Machine-learning estimates for known or invented materials (not calculations)

ML-r²SCAN+rVV10 shifted to the HSE06 gap run on K6TaGeTe7 (#143) finished: estimated onset above band gap = 0.08 eV